Estimated by a model fitted to DFT

{"compound": "P63/mmc Ti(10-11) on P-31c Ti6O(0001)", "method": "ML-predicted r2SCAN+rVV10", "work of separation [J/m²]": 4.51}
{"compound": "Yb(110) [Fm-3m] deposited on YbIn(110) [Pm-3m]", "method": "ML-predicted r2SCAN+rVV10", "work of separation [J/m²]": 1.66}
{"compound": "Pnma Pd3B(010) on P63/mmc Ru2B3(10-12)", "method": "ML-predicted r2SCAN+rVV10", "work of separation [J/m²]": 3.42}
{"compound": "ZrN(100) [Fm-3m] deposited on NiB(010) [Cmcm]", "method": "ML-predicted r2SCAN+rVV10", "work of separation [J/m²]": 2.32}